Calculated results with some random noise added

La2O3 (space group P-3m1, no. 164), chlorine hopping between interstitial positions, hexagonal, q=-1 / approximate DFT (r2SCAN) (remark: In r2SCAN a form with the displaced host atom further from the guest, or the host further rearranged, lies up to 0.4 eV below the lowest compact form) / migration energy in the (0 0 1) plane: 1.51 eV
WS2 (space group P6_3/mmc, no. 194), gallium hopping between interstitial positions, bulk 2H, q=+1 / approximate DFT (r2SCAN) (remark: r2SCAN's barrier changed by -0.15 eV from the smaller supercell to the larger, so it may not be converged in the cell's size) / migration energy in the (0 0 1) plane: 1.43 eV
C (space group Fd-3m, no. 227), vacancy-mediated indium diffusion on the carbon sublattice, diamond-cubic, q=+1 / approximate hybrid DFT (HSE06) (remark: At the highest saddle the closed shell isn't the lowest electronic state) / migration barrier in all three dimensions: 11.49 eV
InGaZnO4 (space group P2/m), N migration by the interstitial mechanism, ordered crystalline, charge -1 / approximate DFT (r2SCAN) / migration barrier along [0 1 0]: 1.02 eV
ZrO2 (space group P2_1/c, no. 14), copper hopping between interstitial positions, monoclinic, q=+2, unpaired electrons: 1 / approximate DFT (r2SCAN) / migration barrier in all three dimensions: 2.93 eV
TiO2 (space group P42/mnm), Sr migration by the vacancy mechanism, rutile, on Ti's site, paired with a vacancy of Ti, charge -6 / approximate hybrid DFT (HSE06) (remark: The guest and the vacancy have formal charges of one sign, so they may repel, and be kept together only by the definition) / migration barrier in all three dimensions: 1.9 eV
ZnSe (space group F-43m, no. 216), vacancy-mediated scandium diffusion on the zinc sublattice, zinc-blende, q=-1 / approximate DFT (r2SCAN) / migration barrier in all three dimensions: 1.35 eV
Al2O3 (space group C2/m, no. 12), vacancy-mediated gallium diffusion on the aluminum sublattice, θ-phase, q=-3 / approximate DFT (r2SCAN) / migration barrier along [0 1 0]: 3.16 eV
MoS2 (space group P6_3/mmc, no. 194), gallium hopping between interstitial positions, bulk 2H, q=+1 / approximate DFT (r2SCAN) (remark: r2SCAN's barrier changed by -0.12 eV from the smaller supercell to the larger, so it may not be converged in the cell's size) / migration energy in the (0 0 1) plane: 1.51 eV
Ni (space group Fm-3m), Zn migration by the vacancy mechanism, fcc, on Ni's site, paired with a vacancy of Ni / approximate DFT (r2SCAN) / migration barrier in all three dimensions: 1.44 eV
YOF (space group R-3m, no. 166), phosphorus hopping between interstitial positions, rhombohedral, q=-1 / approximate DFT (r2SCAN) / migration barrier in all three dimensions: 1.55 eV
Ga2O3 (space group C2/m, no. 12), vanadium hopping between interstitial positions, β-phase, q=+3, unpaired electrons: 2 / approximate DFT (r2SCAN) (remark: In r2SCAN a form with the displaced host atom further from the guest, or the host further rearranged, lies up to 0.2 eV below the lowest compact form) / migration barrier along [0 0 1]: 0.68 eV
ordered Si0.5Ge0.5 (space group F-43m, no. 216), lithium hopping between interstitial positions, ordered zinc-blende, q=+1 / approximate DFT (r2SCAN) / migration barrier in all three dimensions: 0.52 eV
CaF2 (space group Fm-3m), P migration by the interstitial mechanism, fluorite-type, charge +5 / approximate DFT (r2SCAN) (remark: 7 of the search's elastic bands or relaxations gave no result, which could hide a lower path; In r2SCAN a form with the displaced host atom further from the guest, or the host further rearranged, lies up to 0.1 eV below the lowest compact form; In r2SCAN the search met a form with two or more host atoms on other elements' sites, 2.6 eV under the path's top) / migration barrier in all three dimensions: 2.57 eV
Si2N2O (space group Cmc2_1, no. 36), vanadium hopping between interstitial positions, orthorhombic, q=+2, unpaired electrons: 3 / approximate DFT (r2SCAN) / migration barrier along [0 0 1]: 0.56 eV
CdTe (space group F-43m, no. 216), zinc hopping between interstitial positions, zinc-blende, q=+2 / approximate DFT (r2SCAN) / migration barrier in all three dimensions: 0.63 eV
LiTaO3 (space group R3c, no. 161), zirconium hopping between interstitial positions, rhombohedral, q=+4 / approximate hybrid DFT (HSE06) (remark: The r2SCAN search in the smaller supercell gave a path whose top lies 0.2 eV above this path's highest saddle in that same cell; In r2SCAN the search met a form with two or more host atoms on other elements' sites, 1.7 eV under the path's top) / migration barrier in all three dimensions: 4.08 eV
GaN (space group P6_3mc, no. 186), tantalum hopping between interstitial positions, wurtzite, q=+3 / approximate DFT (r2SCAN) (remark: In r2SCAN a form with the displaced host atom further from the guest, or the host further rearranged, lies up to 0.2 eV below the lowest compact form) / migration energy in the (0 0 1) plane: 1.4 eV
AlAs (space group F-43m, no. 216), nickel hopping between interstitial positions, zinc-blende, q=0 / approximate DFT (r2SCAN) / migration barrier in all three dimensions: 0.15 eV
CoSi2 (space group Fm-3m, no. 225), vacancy-mediated tin diffusion on the cobalt sublattice, fluorite-type / approximate DFT (r2SCAN) (remark: In r2SCAN the search met a form with two or more host atoms on other elements' sites, 1.5 eV under the path's top) / migration barrier in all three dimensions: 3.17 eV
HfO2 (space group Pca21), Fe migration by the interstitial mechanism, polar orthorhombic, charge +3, unpaired electrons: 1 / approximate hybrid DFT (HSE06) (remark: If the spin changes on the way, to 5 unpaired electrons, the barrier in r2SCAN could be as low as 2.20 eV; If the spin changes on the way, to 5 unpaired electrons, the barrier in HSE06 could be as low as 2.04 eV; If the spin changes on the way, to 3 unpaired electrons, the barrier in r2SCAN in the smaller cell could be as low as 2.30 eV) / migration barrier along [0 0 1]: 3.3 eV
ZnTe (space group F-43m), Si migration by the vacancy mechanism, zinc-blende, on Zn's site, paired with a vacancy of Zn, charge 0 / approximate DFT (r2SCAN) / migration barrier in all three dimensions: 2.37 eV
SnO2 (space group P4_2/mnm, no. 136), gold hopping between interstitial positions, rutile, q=+3 / approximate hybrid DFT (HSE06) / migration barrier along [0 0 1]: 0.64 eV
GaAs (space group F-43m), W migration by the interstitial mechanism, zinc-blende, charge +2, unpaired electrons: 2 / approximate DFT (r2SCAN) (remark: The search reached its limit of time before it had tried every likely hop, so a lower path is likelier than usual; If the spin changes on the way, to 4 unpaired electrons, the barrier in r2SCAN could be as low as 1.17 eV; If the spin changes on the way, to 4 unpaired electrons, the barrier in HSE06 could be as low as 1.24 eV) / migration barrier in all three dimensions: 1.49 eV
SnO (space group P4/nmm, no. 129), germanium hopping between interstitial positions, tetragonal, q=+2 / approximate hybrid DFT (HSE06) / migration energy in the (0 0 1) plane: 1.08 eV
Pt (space group Fm-3m, no. 225), vacancy-mediated zirconium diffusion on the platinum sublattice, fcc / approximate DFT (r2SCAN) / migration barrier in all three dimensions: 1.2 eV
SiC (space group P63mc), Ge migration by the vacancy mechanism, 4H, on Si's site, paired with a vacancy of Si, charge 0, unpaired electrons: 2 / approximate DFT (r2SCAN) / migration energy along at least the [2 1 0] direction: 4.61 eV
GeO2 (space group P4_2/mnm, no. 136), hafnium hopping between interstitial positions, rutile, q=+2 / approximate DFT (r2SCAN) (remark: At the lowest form or the saddle a carrier is only weakly bound, and spreads over much of the supercell) / migration energy in the (0 0 1) plane: 2.9 eV
ZrSiO4 (space group I4_1/amd, no. 141), germanium hopping between interstitial positions, zircon-type, q=0 / approximate DFT (r2SCAN) / migration barrier along [0 0 1]: 0.81 eV
Ge (space group Fd-3m), Cl migration by the interstitial mechanism, diamond-cubic, charge +1 / approximate DFT (r2SCAN) / migration barrier in all three dimensions: 1.74 eV